# Surrogate-model predictions (not first-principles results)

## Hf3In2Zn (space group P4/mmm)
ML-r²SCAN results
cohesive energy with spin-orbit coupling: 4.25 eV/atom

## HfMgFe2Tc2Sn3Os (space group P-1)
ML-r²SCAN results
cohesive energy with spin-orbit coupling: 4.69 eV/atom

## hexagonal Ca3PtAg3Sn2 (space group P-62m)
ML-r²SCAN results
cohesive energy with spin-orbit coupling: 3.41 eV/atom

## orthorhombic LaIr3Ge2 (space group Imma)
ML-r²SCAN results
cohesive energy with spin-orbit coupling: 5.84 eV/atom

## Zn3CuNiRh (space group Imm2)
ML-r²SCAN results
cohesive energy with spin-orbit coupling: 3.27 eV/atom

## tetragonal CsBi2SbO6 (space group I-4)
ML-r²SCAN results
cohesive energy with spin-orbit coupling: 3.68 eV/atom

## orthorhombic BaYLiTe2S (space group Cmcm)
ML-r2SCAN+rVV10 results
cohesive energy with spin-orbit coupling: 4.54 eV/atom

## rhombohedral Al2SnN (space group R3m)
ML-r²SCAN results
cohesive energy with spin-orbit coupling: 4.33 eV/atom